Rough figures, taken from calculations and perturbed at random

alpha-Al2O3 in R-3c, nearest-neighbor pair of titanium in place of one aluminum atom and silicon on the aluminum site by approximate HSE06 -> binding energy of the -2 complex 0.23 eV
bixbyite In2O3, fluorine in place of one oxygen atom paired with substitutional nitrogen on the oxygen sublattice by approximate HSE06 -> binding energy (positive if they attract) (F_O(+1) + N_O(+1) → F_O–N_O(+2)) 0.17 eV
wurtzite GaN, C on Ga's site next to Zn on Ga's site by approximate HSE06 -> Fermi-level-dependent binding energy at the conduction band's bottom 0.87 eV
silicon, 1NN complex of one C atom in place of a host Si atom with Pt at a site normally held by Si by approximate HSE06 -> binding energy associated with C_Si(0) + Pt_Si(-1) → C_Si–Pt_Si(-1) 0.78 eV
beta-Si3N4 in P63/m, complex of B substituting for Si and B occupying one Si site at nearest-neighbour separation by approximate HSE06 -> binding energy for B_Si(-1) + B_Si(-1) → B_Si–B_Si(-2) -0.86 eV
cubic BN, S occupying one N site next to O substituting for N by approximate HSE06 -> equilibrium binding energy at mid-gap -0.3 eV
4H-SiC in P63mc, C vacancy beside P in place of one Si atom by approximate HSE06 -> binding energy (positive if they attract) (P_Si(+1) + v_C(-1) → P_Si–v_C(0)) 1.53 eV
bixbyite Y2O3, Y monovacancy in the first coordination shell of H at an interstitial site by approximate HSE06 -> defect-pair binding energy for v_Y(-3) + H_i(-1) → v_Y–H_i(-4) -0.65 eV
rutile TiO2, substitutional Mg on the Ti site in the first coordination shell of Mg occupying one Ti site by approximate HSE06 (remark: sensitive to the host's soft mode; Mg_Ti–Mg_Ti(-4) may not be converged) -> binding energy of the -4 complex -0.19 eV
monoclinic HfO2, Ta_Hf-Zr_Hf complex by approximate HSE06 -> binding energy, neutral complex from neutral partners -0.45 eV
quartz-type GeO2, complex of yttrium at a germanium site and an Y_Ge substitution by approximate HSE06 (remark: Y_Ge–Y_Ge(-2) has rearranged away from the named sites; Y_Ge can rearrange into a lower defect) -> binding energy (positive if they attract) (Fermi level at the conduction band's bottom) 0.01 eV
monoclinic ZrO2, complex of the V_O defect and the N-on-O substitution at nearest-neighbour separation by approximate HSE06 (remark: N_O–v_O(+6) may not be converged) -> binding energy (positive if they attract) (N_O(+4) + v_O(+2) → N_O–v_O(+6)) -1.04 eV
cubic InP in F-43m, Zn on In's site next to Zn on In's site by approximate HSE06 -> binding energy evaluated at the conduction band's bottom -0.13 eV
β-Ga2O3, nearest-neighbor pair of N replacing an O atom and Ca replacing a Ga atom by approximate HSE06 (remark: Ca_Ga–N_O(+1) has rearranged away from the named sites; the host may rearrange around Ca_Ga–N_O(+1)) -> binding energy (positive if they attract) (Ca_Ga(-1) + N_O(+2) → Ca_Ga–N_O(+1)) 0.95 eV
diamond-cubic Ge in Fd-3m, S on Ge's site next to Si on Ge's site by approximate HSE06 -> binding energy (Fermi level at mid-gap) 0.07 eV
HfZrO4 in Pc, one Sr atom in place of a host Hf atom and the Mg-on-Hf substitution side by side, an ordered alloy by approximate HSE06 (remark: the host may rearrange around Mg_Hf–Sr_Hf(-2)) -> energy released by the reaction Mg_Hf(-2) + Sr_Hf(0) → Mg_Hf–Sr_Hf(-2) 1.51 eV
zircon-type ZrSiO4, F on O's site next to a vacancy of O by approximate HSE06 (remark: the host may rearrange around F_O(-1)) -> binding energy of the complex formed via F_O(-1) + v_O(0) → F_O–v_O(-1) 0.13 eV
rock-salt MgO, 1NN complex of a vacancy on the Mg sublattice with the V_O defect by approximate HSE06 -> binding energy (positive if they attract) (v_Mg(-2) + v_O(0) → v_Mg–v_O(-2)) 0.06 eV
wurtzite AlN in P63mc, C on N's site next to Sc on Al's site by approximate HSE06 (remark: C_N–Sc_Al(+4) may not be converged; C_N(+4) may not be converged) -> reaction energy gain for C_N(+4) + Sc_Al(0) → C_N–Sc_Al(+4) 0.86 eV
3C-GaP, O_P substitution paired with a V_P vacancy by approximate HSE06 (remark: O_P–v_P(-1) can rearrange into a lower defect; the host may rearrange around O_P–v_P(-1); O_P–v_P can rearrange into a lower defect; v_P can rearrange into a lower defect) -> pair binding energy at total charge -1 0.97 eV
zinc-blende GaAs, Si occupying one As site directly beside one Ga atom in place of a host As atom by approximate HSE06 -> binding energy in the neutral charge state 1.53 eV
hexagonal La2O3 in P-3m1, complex of an Al atom occupying a La site and Hf at a La site by approximate HSE06 (remark: the host may rearrange around Al_La–Hf_La(+2)) -> binding energy (positive if they attract) (Fermi level at the host's own trapped hole's level) 0.54 eV
α-quartz SiO2, nearest-neighbour pair of Ge on the Si sublattice and Mg substituting for Si by approximate HSE06 (remark: the host may rearrange around Ge_Si–Mg_Si(+2); the host may rearrange around Mg_Si(+1); a lower state of Mg_Si(+1) may be missing) -> pair binding energy at total charge +2 0.99 eV
In0.5Ga0.5As, with In and Ga in alternate (001) planes (the real alloy is mostly random), complex of silicon replacing an indium atom and a vacancy on the arsenic site by approximate HSE06 -> equilibrium binding energy at the valence band's top -0.85 eV